Surrogate-model predictions

{"formula": "film of cubic GaAs (110) on cubic Rb2TeCl6 (110)", "xc": "ML-predicted r2SCAN+rVV10", "work of separation (WoS) [J m⁻²]": 0.6}
{"formula": "film of rutile RuO2 (110) on orthorhombic ScGe2 (001)", "xc": "ML-predicted r2SCAN+rVV10", "work of separation (WoS) [J m⁻²]": 2.8}
{"formula": "film of spinel ZnCr2O4 (100) on cubic CoCr2O4 (100)", "xc": "ML-predicted r2SCAN+rVV10", "work of separation (WoS) [J m⁻²]": 4.68}
{"formula": "film of Heusler Co2FeSi (111) on cubic BAs (111)B", "xc": "ML-predicted r2SCAN+rVV10", "remark": "this method failed a lab check: work of separation", "work of separation (WoS) [J m⁻²]": 3.08}
{"formula": "film of hexagonal Nb3S4 (10-10) on cubic RhSi (110)", "xc": "ML-predicted r2SCAN+rVV10", "work of separation (WoS) [J m⁻²]": 1.78}
{"formula": "film of cubic C (111) on rhombohedral RbSmSe2 (0001)", "xc": "ML-predicted r2SCAN+rVV10", "work of separation (WoS) [J m⁻²]": 0.57}
{"formula": "film of cubic Co2MnSi (110) on tetragonal SrAu2O4 (110)", "xc": "ML-predicted r2SCAN+rVV10", "remark": "this method failed a lab check: work of separation", "work of separation (WoS) [J m⁻²]": 3}
{"formula": "Re (0001) deposited on ReB2 (10−10)", "xc": "ML-predicted r2SCAN+rVV10", "remark": "this method has passed no lab check, and failed one on pairs that react", "interfacial cleavage energy [J m⁻²]": 5.24}